Surrogate-model predictions

1. baddeleyite (ZrO2), complex of an extra, interstitial hydrogen atom and a nickel interstitial: ML-estimated HSE06 binding energy of the complex formed via H_i(+1) + Ni_i(+1) → H_i–Ni_i(+2) -0.06 eV